We study Ag7Sb3Se8, whose ML-estimated band gap is 2.1 eV.
We study BiCuO3, whose ML-estimated band gap is 1.3 eV.
We study aluminum(I) iodide, whose ML-estimated atomic volume Ω is 30.3 Å³ per atom.
We study LuPtNi4 [F-43m], whose ML-estimated θ_D is 400 K.
We study RhBi4Te6, whose ML-estimated atomic volume Ω is 32.5 Å³ per atom.
We study BiBaO (P6_3/mmc), whose ML-estimated c-axis length is 12.17 Å.
We study ZnCu2O2H2, whose ML-estimated band gap is 2.7 eV.
We study Ag3SbSe3, whose ML-estimated highest optical phonon frequency is 6.53 THz.